Estimates for ideal, clean interfaces

Pm-3m VTc(111) on Fm-3m LiCl(100) by estimated r2SCAN+rVV10 (remark: this method failed a lab check: work of separation) => work of separation 0.77 J/m²
film of cubic ScPtSb (100) on tetragonal TlInTe₂ (211) by estimated r2SCAN+rVV10 => work of separation 1.02 J/m²
film of cubic YPd₃ (100) on cubic LuRh₂ (110) by estimated r2SCAN+rVV10 => work of separation 3.66 J/m²
film of CsCl-type ErMg (110) on chalcopyrite AgGaTe₂ (110) by estimated r2SCAN+rVV10 (remark: this method failed a lab check: work of separation) => work of separation 1.87 J/m²
film of monoclinic Ni₅Ge₃ (110) on orthorhombic InBr (010) by estimated r2SCAN+rVV10 (remark: this method failed a lab check: work of separation) => work of separation 1.14 J/m²
P63/mmc Ho(0001) on Pa-3 PdSb2(111) by estimated r2SCAN+rVV10 => work of separation 3.28 J/m²
P-4m2 InGaP2(112) [zincblende (110)] on F-43m CdS(110) by estimated r2SCAN+rVV10 => work of separation 1.41 J/m²
P4/nmm HfSiS(001) on Pnma Co2Si(100) by estimated r2SCAN+rVV10 => work of separation 2.44 J/m²